Machine-learning estimates, not calculations

Formula & Space group & System & Theory & Result \\
\hline
w-aluminum nitride & - & pair made of aluminum-site hafnium and aluminum-site indium (Hf$_\text{Al}$–In$_\text{Al}$) & estimated DFT-HSE06 & binding energy (positive if they attract) (Hf_Al(+1) + In_Al(0) → Hf_Al–In_Al(+1)) -0.02 eV \\
2H-tungsten disulphide & - & pair made of tungsten-site cadmium and sulfur-site chlorine (Cd$_\text{W}$–Cl$_\text{S}$) & estimated DFT-HSE06 & binding energy (positive if they attract) (Cd_W(-2) + Cl_S(0) → Cd_W–Cl_S(-2)) 1.68 eV \\
cubic Sc2O3 & Ia-3 & interstitial Co next to interstitial Cr & ML-DFT-HSE06 & binding energy (positive if they attract) (Co_i(+2) + Cr_i(+3) → Co_i–Cr_i(+5)) -1.24 eV \\
MgO & Fm-3m & Sr on Mg's site next to Ti on Mg's site & estimated DFT-HSE06 & binding energy (positive if they attract) (Sr_Mg(0) + Ti_Mg(0) → Sr_Mg–Ti_Mg(0)) 0.13 eV \\